| formula | space group | functional | interband ε2 at 1 eV |
|---|---|---|---|
| CGe2Hf2Sb3Ta6 | R-3m, No. 166 | ML-r²SCAN | 33.8 |
| AuZnZr2 | P4/mmm, No. 123 | ML-r²SCAN | 32.1 |
| Ba3O2PTi6 | C2/m, No. 12 | ML-r²SCAN | 23.9 |
| Co5Ta | P-62m, No. 189 | ML-r²SCAN | 44.8 |
| AuSe | C2/c | ML-r²SCAN | 6.2 |
| C2PSe3Y6 | C2/m, No. 12 | ML-r²SCAN | 0.165 |
| PrRu2Si2 | P4/nmm, No. 129 | ML-r²SCAN | 27.1 |
| AgBaFeLa | Pmmn, No. 59 | ML-r²SCAN | 29.4 |